Estimates, from a fitted model

For each compound: ML-estimated Debye temperature θ_D [K]; ML-estimated enthalpy of formation from the elements [eV/atom]
NbAlCe2 = 190, -0.25
RbNa2CaNi2P3 = 281, -0.67
HoCa2Bi2Se2O4 (I4/mmm) = 240, -2.22
BaNiC2 = 293, -0.15
YSbIr = 256, -0.96
SrAg2GeSe4 = 176, -0.77
BaGe2(BO4)2 = 455, -2.54
LaCu0.376Ag0.024Te2 = 213, -1.39